Machine-learning estimates for possibly hypothetical materials.

[ML-r2SCAN+rVV10 shifted to the HSE06 gap] tetragonal K2BaSiTe4 [#121]: onset of direct absorption at 10 per μm = 3.14 eV